## film of cerium(111) on rock salt-type magnesium oxide (110)
ML-r2SCAN+rVV10 results
remark: this method failed a lab check
equilibrium contact angle: 59 deg

## zirconium carbide (100) grown on zirconium trialuminide (001)
ML-r2SCAN+rVV10 results
closest atomic contact across the interface: 2.1 Å

## BaMg2SnZn [Cm]
ML-r2SCAN results
spectral reflectance R(λ) at 450 nm: 56 %

## CrO6PdSr2 [P-3m1]
ML-r2SCAN shifted to the HSE06 gap results
refractive index for 589 nm light polarised normal to the c axis: 2.5